CaPb2MnBr8 (P2/m); ML-r2SCAN+U+rVV10; mean electron effective mass: 0.95 electron masses
Li4CoFeS4 (C2/m); ML-DFT-r2SCAN; mean electron effective mass: 4.8 electron masses
MnSnF6 (R-3); ML-r2SCAN+U; mean electron effective mass: 0.63 electron masses
ZrHSeCl (R3m); ML-r2SCAN+rVV10; mean electron effective mass: 1.09 electron masses
Pm3Ta3Br8Cl16 (R32); ML-r2SCAN+rVV10; mean electron effective mass: 7.7 electron masses
Sr3Nd2Nb6Sn2O25 (P-1); ML-DFT-r2SCAN; mean electron effective mass: 1.60 electron masses
Sr2Si4CO8 (P-1); ML-DFT-r2SCAN; mean electron effective mass: 0.50 electron masses
Y3MgInS7 (P63); ML-DFT-r2SCAN; mean electron effective mass: 1.15 electron masses
Hf2Co6SnO12 (P21); ML-r2SCAN+U; mean electron effective mass: 0.53 electron masses
KAgZnO2 (C2/m); ML-DFT-r2SCAN; mean electron effective mass: 0.50 electron masses
SrFe5OsO11 (P63mc); ML-r2SCAN+U; mean electron effective mass: 5.0 electron masses
Co2BPSe6 (P4_2nm); ML-r2SCAN+rVV10, without spin-orbit coupling, over all directions; mean electron effective mass: 1.40 electron masses
La4In2S9 (Pnma); ML-r2SCAN+rVV10; mean electron effective mass: 0.77 electron masses
Cs4SnAsBr6O2 (Cm); ML-r2SCAN+rVV10; mean electron effective mass: 4.1 electron masses
FrCuF4 (C2); ML-DFT-r2SCAN; mean electron effective mass: 7.5 electron masses
Cs2RuF6 (Fm-3m); ML-r2SCAN+rVV10; mean electron effective mass: 32 electron masses
BaNiO2 (P3121); ML-r2SCAN+U; mean electron effective mass: 2.71 electron masses
Li2Mg2Mo3O8 (Pmma); ML-DFT-r2SCAN; mean electron effective mass: 2.9 electron masses
C14H6F2S4 (P2_1/c); ML-r2SCAN+rVV10; mean electron effective mass: 4.3 electron masses
RbSb(AsO4)2 (P-3); ML-DFT-r2SCAN; mean electron effective mass: 0.64 electron masses
Sc2SeS2 (P4/mbm); ML-r2SCAN+rVV10; mean electron effective mass: 0.62 electron masses
Li5GaS4 (Pmmn); ML-DFT-r2SCAN; mean electron effective mass: 0.58 electron masses
Hf4Ti2Ag3S12 (R-3m); ML-r2SCAN+rVV10; mean electron effective mass: 0.87 electron masses
CoGaO3 (C2/m); ML-r2SCAN+U; mean electron effective mass: 1.36 electron masses